According to ML-RPBE, the (130) surface plane of orthorhombic HfTa$_{2}$Si [#63] has an adsorption energy of C by RPBE of 0.55 eV.

At the ML-r²SCAN level, the (0001) surface plane of hexagonal Ru$_{3}$Al [#194] shows an adsorption energy of H2O by r2SCAN of -0.54 eV.

At the ML-r²SCAN level, the (001) surface plane of monoclinic Dy$_{2}$Er$_{3}$S$_{7}$ [#12] shows an adsorption energy of H2O by r2SCAN of -1.34 eV.

At the ML model of the study of adsorption in HSE06+D4 (starting from r2SCAN's structures) level, the (311) surface plane of cubic ZnY$_{2}$O$_{4}$ [#227] shows an adsorption energy of F by HSE06+D4 of -0.49 eV.

According to an ML model of the study of adsorption in HSE06 (starting from r2SCAN's structures), the (0001) surface of Ba6Rh2PtAg [R3] has an adsorption energy of H by HSE06 of -0.63 eV.

According to ML-RPBE, the (11-21) surface plane of hexagonal ThRhGa [#189] has an adsorption energy of H by RPBE of -0.40 eV.

At the ML-RPBE level, the (011) surface plane of monoclinic SnSiO$_{4}$ [#14] shows an adsorption energy of H by RPBE of -0.52 eV.

According to an ML model of the study of adsorption in HSE06+D4 (starting from r2SCAN's structures), the (0001) surface plane of trigonal In$_{2}$Hf$_{2}$Y$_{2}$N$_{3}$ [#164] has an adsorption energy of O by HSE06+D4 of 0.10 eV.

At the ML-RPBE level, the (0001) surface of RhIrPd2 [R3m] shows an adsorption energy of O by RPBE of 1.36 eV.

According to an ML model of the study of adsorption in HSE06+D4 (starting from r2SCAN+rVV10's structures), the (221) surface of MnOsAl4 [P4/mmm] has an adsorption energy of H by HSE06+D4 of -0.76 eV.

At the ML-r²SCAN level, the (001) surface plane of orthorhombic CaPTe [#61] shows an adsorption energy of HCOO by r2SCAN of -1.62 eV.

According to an ML model of the study of adsorption in HSE06+D4 (starting from r2SCAN's structures), the (001) surface plane of tetragonal Zr$_{4}$TaC$_{4}$ [#87] has an adsorption energy of O by HSE06+D4 of -2.78 eV.

At the ML-r²SCAN level, the (001) surface plane of orthorhombic RhBi$_{3}$ [#62] shows an adsorption energy of OOH by r2SCAN of 3.75 eV.

At the ML-RPBE level, the (10-11) surface plane of rhombohedral Cu$_{2}$OsCl$_{6}$ [#148] shows an adsorption energy of OH by RPBE of 0.96 eV.

At the ML-RPBE level, the (0001) surface of Ti2In2Se [R-3m] shows an adsorption energy of N by RPBE of 0.44 eV.

According to ML-RPBE, the (110) surface of Ru5Bi8 [C2/m] has an adsorption energy of N by RPBE of 0.80 eV.

At the ML-RPBE level, the (001) surface plane of tetragonal Sr$_{3}$Os$_{2}$O$_{7}$ [#139] shows an adsorption energy of Cl by RPBE of -1.21 eV.

According to ML-r²SCAN, the (112) surface plane of tetragonal Ir$_{4}$P$_{5}$ [#116] has an adsorption energy of F by r2SCAN of -0.82 eV.

According to an ML model of the study of adsorption in HSE06 (starting from r2SCAN's structures), the (10-14) surface of ScHfAs2 [R-3m] has an adsorption energy of H by HSE06 of 0.29 eV.

According to ML-r²SCAN, the (110) surface plane of orthorhombic Y$_{3}$Th [#46] has an adsorption energy of O by r2SCAN of -3.70 eV.

According to an ML model of the study of adsorption in HSE06 (starting from r2SCAN's structures), the (10-10) surface plane of hexagonal TiP [#194] has an adsorption energy of H by HSE06 of -0.47 eV.

According to an ML model of the study of adsorption in HSE06+D4 (starting from r2SCAN's structures), the (211) surface plane of tetragonal Ti$_{2}$ZrGe$_{2}$ [#127] has an adsorption energy of H by HSE06+D4 of -1.41 eV.

According to ML-r²SCAN, the (10-12) surface of Dy2PbN [P6_3/mmc, #194] has an adsorption energy of N by r2SCAN of -1.40 eV.

According to ML-RPBE, the (021) surface of Sc3Ni3Cu [Cmcm] has an adsorption energy of S by RPBE of -2.86 eV.

According to ML-RPBE, the (0001) surface plane of rhombohedral Ru$_{8}$PdGe [#160] has an adsorption energy of H by RPBE of -0.14 eV.

At the ML model of the study of adsorption in HSE06 (starting from r2SCAN+rVV10's structures) level, the (10-1) surface plane of triclinic W$_{6}$Mn$_{23}$ [#1] shows an adsorption energy of H by HSE06 of -0.91 eV.

According to ML-RPBE, the (100) surface plane of tetragonal BeAl$_{3}$Cu$_{4}$ [#124] has an adsorption energy of OOH by RPBE of 2.74 eV.

At the ML-RPBE level, the (20-23) surface plane of hexagonal Y$_{4}$HfMgScAu$_{11}$ [#186] shows an adsorption energy of C by RPBE of 2.62 eV.

According to ML-RPBE, the (110) surface plane of orthorhombic Zr$_{6}$Ru$_{5}$Zn [#71] has an adsorption energy of Cl by RPBE of -2.24 eV.

According to ML-RPBE, the (110) surface plane of tetragonal Ba$_{2}$Bi [#139] has an adsorption energy of O by RPBE of -1.73 eV.

At the ML model of the study of adsorption in HSE06 (starting from r2SCAN's structures) level, the (001) surface plane of monoclinic MoNbO$_{4}$ [#12] shows an adsorption energy of S by HSE06 of -0.27 eV.

According to ML-RPBE, the (011) surface plane of monoclinic CoPd$_{3}$Sb$_{4}$ [#6] has an adsorption energy of H by RPBE of 0.10 eV.